Approximate values from a learned model for real and hypothetical materials (not simulated directly)

ML-HSE gives orthorhombic AsCrHf in Pnma, #62 a predicted Eg (with SOC) of 0.10 eV. ML-HSE gives rhombohedral IrO6Sr4 in R-3c, #167 a predicted Eg (with SOC) of 1.41 eV. ML-HSE gives monoclinic AsCs7Te2 in P21/m, #11 a predicted Eg (with SOC) of 1.16 eV. ML-r2SCAN+rVV10 predicts that tetragonal Ag2MnPuTe4 in I-4m2, #119 has a predicted Eg (with SOC) of 0.00 eV. ML-r²SCAN gives tetragonal GaMg4Sn in P4/mmm, #123 a predicted Eg (with SOC) of 0.00 eV. ML-r2SCAN+rVV10 gives triclinic Au8F48Sb6TcW in P-1, #2 a predicted Eg (with SOC) of 0.82 eV. ML-HSE predicts that tetragonal Cl5Rb2SeV in I4mm, #107 has a predicted Eg (with SOC) of 1.50 eV. ML-r2SCAN+rVV10 gives rhombohedral AlCrFO4 in R3m, #160 a predicted Eg (with SOC) of 2.58 eV. ML-HSE gives tetragonal Lu2OSn2Sr2 in I4/mmm, #139 a predicted Eg (with SOC) of 0.00 eV. ML-r²SCAN predicts that Si2Nb2Mo3 in R-3m has a predicted Eg (with SOC) of 0.00 eV. ML-r²SCAN gives Zr2AuMg in P4/mmm a predicted Eg (with SOC) of 0.00 eV. ML-r2SCAN+U+rVV10 predicts that cubic Cl6LiRb2U in Fm-3m, #225 has a predicted Eg (with SOC) of 2.15 eV.